Approximate values: calculated results with some random noise added.

Approximate DFT-r2SCAN E$_{bind}$ (energy cost of separating the pair) for Hf$_\text{In}^{1+}$ + V$_\text{In}^{0}$ → (Hf$_\text{In}$-V$_\text{In}$)$^{1+}$ for Hf on In's site next to a vacancy of In in InGaZnO4 (P2/m, an ordered alloy) (remark: the host may rearrange around Hf_In–v_In(+1); Hf_In–v_In can rearrange into a lower defect; the host may rearrange around v_In(0)): 0.99 eV.
Note on the Ca–Mg complex (Ca$_\text{Al}$–Mg$_\text{Al}$) in AlN: E$_{bind}$ (energy cost of separating the pair) for Ca$_\text{Al}^{1+}$ + Mg$_\text{Al}^{0}$ → (Ca$_\text{Al}$-Mg$_\text{Al}$)$^{1+}$ with approximate DFT-HSE06 is about -0.05 eV.
The predicted E$_{bind}$ (energy cost of separating the pair) for F$_\text{O}^{1-}$ + Si$_\text{Hf}^{2-}$ + 2 e⁻ → (F$_\text{O}$-Si$_\text{Hf}$)$^{5-}$ for the F–Si complex (F$_\text{O}$–Si$_\text{Hf}$) in monoclinic HfO$_4$Zr (Pc, monoclinic, ordered alloy) (remark: some electrons of F_O–Si_Hf(-5) may be the host's own; F_O–Si_Hf(-5) may not be converged; some electrons of Si_Hf(-2) may be the host's own), using approximate DFT-HSE06, is about 1.1 eV.
For the N–vacancy complex (N$_\text{O}$–V$_\text{O}$) in quartz (O$_2$Si) (P3$_2$21, trigonal), we find the approximate DFT-HSE06 E$_{bind}$ (energy cost of separating the pair) for Fermi energy at the conduction band edge to be about -0.14 eV.
When As on Ga's site next to In on Ga's site in zinc-blende GaAs (F-43m) is treated with approximate DFT-HSE06, the E$_{bind}$ (energy cost of separating the pair) for As$_\text{Ga}^{2+}$ + In$_\text{Ga}^{0}$ → (As$_\text{Ga}$-In$_\text{Ga}$)$^{2+}$ is 0.1 eV.
The E$_{bind}$ (energy cost of separating the pair) for Al$_\text{Si}^{1-}$ + H$_\text{i}^{1-}$ → (Al$_\text{Si}$-H$_\text{i}$)$^{2-}$ that approximate DFT-HSE06 assigns to Al on Si's site next to interstitial H in α-quartz SiO2 (P3221) (remark: Al_Si–H_i(-2) is lower with its parts further apart) is -0.9 eV.
Turning to the Fe–vacancy complex (Fe$_\text{Ga}$–V$_\text{N}$) in GaN, the approximate DFT-HSE06 E$_{bind}$ (energy cost of separating the pair) for Fe$_\text{Ga}^{0}$ + V$_\text{N}^{2+}$ → (Fe$_\text{Ga}$-V$_\text{N}$)$^{2+}$ amounts to 0.47 eV.
The approximate PBE0 E$_{bind}$ (energy cost of separating the pair) for Al$_\text{Si}^{1-}$ + Si$_\text{Hf}^{1-}$ → (Al$_\text{Si}$-Si$_\text{Hf}$)$^{2-}$ for the Al–Si complex (Al$_\text{Si}$–Si$_\text{Hf}$) in zircon-type HfO$_4$Si (remark: Al_Si–Si_Hf can rearrange into a lower defect) is 0.2 eV.
We report the approximate PBE0 E$_{bind}$ (energy cost of separating the pair) for Mg$_\text{Al}^{0}$ + Si$_\text{Al}^{1+}$ → (Mg$_\text{Al}$-Si$_\text{Al}$)$^{1+}$ for the Mg–Si complex (Mg$_\text{Al}$–Si$_\text{Al}$) in AlN as about 0.09 eV.
